crystal, space group, case, theory, result
GdBiV6O18, P1, (021) surface, ML-r2SCAN meta-GGA, "predicted E_g,surf 2.19 eV"
Mg2Ga2Ag2Pd11Au2, C2/m, -, ML-r2SCAN meta-GGA, ε_2 at 2 eV excluding the intraband (Drude) term 16.6
Sr3Pd2Si4, C2/m, -, ML-r2SCAN meta-GGA, speed of sound (longitudinal) 5.03 km s⁻¹
Zn3HoRhO6, R-3c, at 300 K, ML-r2SCAN meta-GGA, lattice component of thermal conductivity (κ_l) 9.0 W m⁻¹ K⁻¹